{"formula": "a-SiO₂/(Ra,Ga)Ox/a-HfO₂ (Ra:Ga = 75:25 in the interlayer)", "xc": "ML-r2SCAN meta-GGA", "remark": "a learned potential made the glass; this method failed a lab check; the HfO2 is largely crystalline", "threshold voltage shift [V]": -0.905}
{"formula": "a-SiO₂/(Eu,Mo)Ox/a-HfO₂ (Eu:Mo = 75:25 in the interlayer)", "xc": "ML-r2SCAN meta-GGA", "remark": "a learned potential made the glass; this method failed a lab check; the HfO2 is largely crystalline", "threshold voltage shift [V]": -0.334}
{"formula": "amorphous SiO2/HfO2 with an oxide layer of 50% Hg and 50% Sr", "xc": "ML-r2SCAN meta-GGA", "remark": "a learned potential made the glass; this method failed a lab check; the HfO2 is largely crystalline", "threshold voltage shift [V]": -1.068}
{"formula": "a-SiO₂/(Cs,V)Ox/a-HfO₂ (Cs:V = 75:25 in the interlayer)", "xc": "ML-r2SCAN meta-GGA", "remark": "a learned potential made the glass; this method failed a lab check; the HfO2 is largely crystalline", "threshold voltage shift [V]": -1.718}